Note: every value here is a machine-learned estimate of the named method's result; none was calculated or measured. Some random noise has been added.

For the Rh(001)/Ga2O3(11-20) (corundum structure) boundary decorated with B at 13.0 atoms per nm² (remark: this method failed a lab check: a work of adhesion's change between two substrates), we find the ML-predicted r2SCAN+rVV10 interfacial work of separation (both surfaces relaxed, impurity retained by the one that binds it more strongly) to be 2.6 J/m².
Estimated defect binding energy (pair and separate parts all uncharged, positive means bound) for the first-neighbour pair formed by Co at an interstitial site and a single Co interstitial in SiGe, ordered as zinc blende (the real alloy is random) (ML-predicted HSE06): 1.0 eV.
Note on the nearest-neighbour pair of As at a site normally held by Ge and a single Ba atom replacing Ge in SiGe, ordered as zinc blende (the real alloy is random): pair dissociation energy (energy needed to split the neutral pair into isolated neutral defects) with ML-predicted HSE06 is 1.3 eV.
ML-predicted HSE06 predicts the neutral binding energy (referenced to the two isolated neutral defects, positive if pairing is favoured) for a complex of one C atom in an interstitial position and the Bi-on-Ge substitution at nearest-neighbour separation in SiGe, ordered as zinc blende (the real alloy is random) to be 0.7 eV.
With the ML-predicted HSE06 functional, the defect binding energy (pair and separate parts all uncharged, positive means bound) for the first-neighbour pair formed by Sb on the Se sublattice and substitutional F on the Se site in monolayer WSe2 works out to 1.9 eV.
Our ML-predicted r2SCAN+rVV10 estimate of the work of separation (relaxed, with the impurity staying on whichever surface gives the lower energy) for Sn(100) deposited over 1.2e15 atoms/cm² of O on SiO2(111) (α-cristobalite structure) (remark: this method failed a lab check: a work of adhesion's change between two substrates) is 0.5 J/m2.
For reference, the ML-predicted HSE06 neutral complex binding energy for the nearest-neighbour pair of substitutional Mn and Nb at a site normally held by Si in silicon is 2.63 eV.
ML-predicted HSE06 | Ga on a host lattice site in the first coordination shell of the S_i defect in silicon | neutral binding energy (referenced to the two isolated neutral defects, positive if pairing is favoured) | 0.18 eV
Modelling the Sn_Si substitutional defect next to a single N atom replacing Si in silicon with ML-predicted HSE06, one finds that the binding energy (cost of moving the two defects far apart, all species neutral) is 0.7 eV.
What does ML-predicted r2SCAN give for the interface segregation energy (referenced to the dopant inside the semiconductor, negative if the best interface site attracts it) of the Co_i defect at the interface between Nb3Ga and Ge(110) (remark: an idealized interface)? -2.36 eV.
The ML-predicted HSE06 complex binding energy (sum of the two neutral formation energies minus that of the neutral pair) for one Cl atom in an interstitial position adjacent to Sr on a host lattice site in germanium is 1.8 eV.
The ML-predicted r2SCAN value of the dopant segregation energy for the Be_Si substitutional defect in the interfacial region of Yb3Ge5/Si(111) (remark: an idealized interface) is about -1.3 eV.
